Machine-learning estimates, not calculations

Formula & Theory & Ideal work of separation [J/m²] \\
\hline
I4/mcm CuAl2(110) on Im-3m Fe(110) & ML-r2SCAN+rVV10 & 4.02 \\